| Formula | Symmetry | Method | Index of refraction along c at a wavelength of 589 nm |
|---|---|---|---|
| YbCrMoO₆ | P-31c | ML-r2SCAN+U shifted to the HSE06 gap | 2.37 |
| Na₂CoSe₂ | Ibam | ML-r2SCAN shifted to the HSE06 gap | 2.39 |
| Tl₄Si₂Te₅Se | P2₁ | ML-r2SCAN shifted to the HSE06 gap + spin-orbit coupling | 4.05 |
| Mg₅Cd₂Hg₃Te₄S₆ | Cc | ML-r2SCAN shifted to the HSE06 gap | 2.78 |
| HfVF₆ | Pnnm | ML-r2SCAN+U+rVV10 shifted to the HSE06 gap | 1.51 |
| In2Ge2TeAs4S15 | P-3 | ML-r2SCAN+rVV10 shifted to the HSE06 gap | 2.86 |
| Cs2Be(C2O4)2 | Pm | ML-r2SCAN shifted to the HSE06 gap | 1.57 |
| Rb₂NaCdCl₅ | Cmc2₁ | ML-r2SCAN+rVV10 shifted to the HSE06 gap | 1.68 |
| RbSrAgCl₂F₁₄ | P-1 | ML-r2SCAN shifted to the HSE06 gap | 1.75 |
| SiH₃RbN₂O | Immm | ML-r2SCAN+rVV10 shifted to the HSE06 gap | 1.66 |
| jarosite (KFe₃(SO₄)₂(OH)₆) | - | ML-r2SCAN+U shifted to the HSE06 gap | 1.78 |
| Fr₂TlTaO₄ | Imm2 | ML-r2SCAN+rVV10 shifted to the HSE06 gap | 1.91 |
| KLaHgS3 | Cmcm | ML-r2SCAN+rVV10 shifted to the HSE06 gap | 2.52 |
| NaAgO | I4/mmm | ML-r2SCAN shifted to the HSE06 gap | 2.09 |
| Hf3Pt4Bi2Te2 | I-42m | ML-r2SCAN shifted to the HSE06 gap | 4.95 |
| Na3Al3SnO8 | R-3m | ML-r2SCAN shifted to the HSE06 gap | 1.66 |
| K₄MoO₄ | P2 | ML-r2SCAN shifted to the HSE06 gap | 1.82 |
| Na3MoO7 | P212121 | ML-r2SCAN+U shifted to the HSE06 gap | 1.73 |
| K4YAuBr2F16 | P21/c | ML-r2SCAN shifted to the HSE06 gap | 1.63 |
| CeSn2O6 | P-3m1 | ML-r2SCAN shifted to the HSE06 gap | 2.14 |
| KTlSO₄ | Cmcm | ML-r2SCAN shifted to the HSE06 gap | 1.75 |
| Ba₂CaAs₂ | P-3m1 | ML-r2SCAN+rVV10 shifted to the HSE06 gap | 3.48 |
| Mg₂ScSbO₆ | R3 | ML-r2SCAN shifted to the HSE06 gap | 1.88 |
| Cs₃SrAg₂(SCN)₇ | I-42m | ML-r2SCAN shifted to the HSE06 gap + spin-orbit coupling | 1.81 |